Ti0.75TlSb0.25S2 features an ML-estimated fundamental gap of 1.2 eV.
Working with Mg0.1Ga1.9O3? Remember its ML-estimated band-gap energy is 4.92 eV.
For comparison, GaSb4Se8 has an ML-estimated energy gap of 1.12 eV.
Quick answer: Ho1.9Sm0.1NbO6 has a room-temperature ML-estimated band gap of 3.70 electronvolts.
Just to confirm, the room-temperature ML-estimated energy gap of Cs2MgSi3S8 is 4.12 eV.
For K4SiS4: ML-estimated band gap E_g ≈ 4.05 eV
The ML-estimated energy gap of InP0.48Sb0.52 [F-43m] equals 0.08 electron volts.
At room temperature the ML-estimated band gap E_g of CdS0.5Te0.5 is approximately 1.7 eV.
Working with Li2CdPbSe4? Remember its ML-estimated band gap is 1.46 eV.
Reminder to self: ML-estimated band-gap energy of Bi2Cu2O2S3 = 0.50 eV.
The room-temperature ML-estimated bandgap in Zn2GaH4NCl2O3 is 4.60 electron volts.
Room-temperature ML-estimated band gap of Y2SiI2: 0.53 electron volts
Key facts about CsLaCdSe3
• ML-estimated bandgap: 2.60 eV
Lab notebook, p. 12: Na2SrCuAuF9, ML-estimated band gap = 3.8 eV
The room-temperature ML-estimated band gap in Cu(GeSe2)2 is 1.3 eV.
> what's the room-temperature ML-estimated band gap E_g of NdNbH2O5 (P2_1, No. 4)?
5.6 eV